# Values estimated by a neural network for real and hypothetical materials

1. Nb2Se(001) [C2/m]/TiO2(101) [P4_2/nmc], lattice match 2: ML-r2SCAN+rVV10 with HSE06 band edges (remark: this method failed a lab check) electron barrier 0.4 eV
2. CoGa(110) [Pm-3m]/ThS2(100) [Pnma]: ML-r2SCAN+rVV10 with HSE06 band edges (remark: this method failed a lab check) electron barrier -0.1 eV
3. Mo2N(100) [I4_1/amd]/MoO3(100) [Pnma]: ML-r2SCAN+rVV10 with HSE06 band edges (remark: this method failed a lab check) electron barrier 0.3 eV
4. TaB(010) [Cmcm]/PbSe(100) [Fm-3m]: ML-r2SCAN+rVV10 with HSE06 band edges (remark: this method failed a lab check) electron barrier -0.1 eV
5. Fm-3m YH2(111) on I-42d ZnSnAs2(100): ML-r2SCAN+rVV10 with HSE06 band edges (remark: this method failed a lab check) electron barrier 0.1 eV
6. Fm-3m Au(111) on F-43m TiCoSb(110): ML-r2SCAN+rVV10 with HSE06 band edges (remark: this method failed a lab check) electron barrier 0.7 eV
7. W5Si3(100) [I4/mcm]/CaGe2O5(100) [P-1]: ML-r2SCAN+rVV10 with HSE06 band edges (remark: this method failed a lab check) electron barrier 0.8 eV
8. Ni3P(110) [I-4]/La2Zr2O7(110) [Fd-3m]: ML-r2SCAN+rVV10 with HSE06 band edges (remark: this method failed a lab check) electron barrier 2.2 eV
9. MoB2(01-12) [R-3m]/HfO2(10-1) [P2_1/c]: ML-r2SCAN+rVV10 with HSE06 band edges (remark: this method failed a lab check) electron barrier 2.0 eV
10. Ru5Si3(010) [Pbam]/BeO(10-10) [P6_3mc]: ML-r2SCAN+rVV10 with HSE06 band edges (remark: this method failed a lab check) electron barrier 5.1 eV
11. P-6m2 MoP(10-10) on I4/mmm Ca4Bi2O(001): ML-r2SCAN+rVV10 with HSE06 band edges (remark: this method failed a lab check) electron barrier 1.0 eV
12. P21/m HfTe3(001) on R-3m Ba3Nb2O8(0001): ML-r2SCAN+rVV10 with HSE06 band edges (remark: this method failed a lab check) electron barrier 4.9 eV
13. DyH2(111) [Fm-3m]/Ba2SnO4(001) [I4/mmm]: ML-r2SCAN+rVV10 with HSE06 band edges (remark: this method failed a lab check; 4f levels left out) electron barrier 0.4 eV
14. YZn(100) [Pm-3m]/SrBi2Ta2O9(100) [Cmc2_1]: ML-r2SCAN+rVV10 with HSE06 band edges (remark: this method failed a lab check) electron barrier 0.6 eV
15. NbAs(001) [I4_1md]/Ga4GeO8(001) [C2/m], lattice match 2: ML-r2SCAN+rVV10 with HSE06 band edges (remark: this method failed a lab check) electron barrier 0.6 eV
16. CuAu(001) [P4/mmm]/ZnSiN2(010) [Pna2_1]: ML-r2SCAN+rVV10 with HSE06 band edges (remark: this method failed a lab check) electron barrier 2.4 eV
17. Cu(100) [Fm-3m]/ZrSe3(001) [P2_1/m]: ML-r2SCAN+rVV10 with HSE06 band edges (remark: this method failed a lab check) electron barrier 0.2 eV
18. NbN(10-10) [P-6m2]/Cu2GeSe3(010) [Cc]: ML-r2SCAN+rVV10 with HSE06 band edges (remark: this method failed a lab check) electron barrier 0.1 eV
19. Nb3B2(100) [P4/mbm]/C(100) [Fd-3m]: ML-r2SCAN+rVV10 with HSE06 band edges (remark: this method failed a lab check) electron barrier 4.1 eV
20. HfN(100) [Fm-3m]/MnO(100) [Fm-3m]: ML-r2SCAN+rVV10 with HSE06 band edges (remark: this method failed a lab check) electron barrier 0.4 eV
21. P4/mmm MnPt(101) on Fm-3m Rb2Te(111): ML-r2SCAN+rVV10 with HSE06 band edges (remark: this method failed a lab check) electron barrier 0.4 eV
22. HoRh(110) [Pm-3m]/AlGaN2(100) [Pmc2_1] [wurtzite (11-20)]: ML-r2SCAN+rVV10 with HSE06 band edges (remark: this method failed a lab check; 4f levels left out) electron barrier 1.9 eV
23. Cu3Al(100) [Pmmn]/BeTe(110) [F-43m]: ML-r2SCAN+rVV10 with HSE06 band edges (remark: this method failed a lab check) electron barrier 1.4 eV
24. NbPd3(001) [I4/mmm]/GeS(001) [Pnma]: ML-r2SCAN+rVV10 with HSE06 band edges (remark: this method failed a lab check) electron barrier 1.0 eV
25. Fm-3m NdTe(100) on P4/nmm PrSF(001): ML-r2SCAN+rVV10 with HSE06 band edges (remark: this method failed a lab check; 4f levels left out) electron barrier -0.4 eV
26. TaN(100) [Fm-3m]/ZnGa2O4(100) [Fd-3m]: ML-r2SCAN+rVV10 with HSE06 band edges (remark: this method failed a lab check) electron barrier 0.6 eV
27. ZrTe(10-10) [P-6m2]/AlN(10-10) [P6_3mc], lattice match 2: ML-r2SCAN+rVV10 with HSE06 band edges (remark: this method failed a lab check) electron barrier 3.5 eV
28. RuB2(110) [Pmmn]/CdF2(111) [Fm-3m], lattice match 2: ML-r2SCAN+rVV10 with HSE06 band edges (remark: this method failed a lab check) electron barrier 0.4 eV
29. I4/mmm TiAl3(112) on R3m GeTe(11-20): ML-r2SCAN+rVV10 with HSE06 band edges (remark: this method failed a lab check) electron barrier 0.5 eV
30. Ag(111) [Fm-3m]/SiO2(100) [I-42d]: ML-r2SCAN+rVV10 with HSE06 band edges (remark: this method failed a lab check) electron barrier 3.5 eV
31. Ag(110) [Fm-3m]/Si3Ge(112) [P-4m2] [diamond structure (110)]: ML-r2SCAN+rVV10 with HSE06 band edges (remark: this method failed a lab check) electron barrier 0.6 eV
32. P4/mbm Mo3B2(100) on I-42d CuInTe2(110), fit 2: ML-r2SCAN+rVV10 with HSE06 band edges (remark: this method failed a lab check) electron barrier 0.3 eV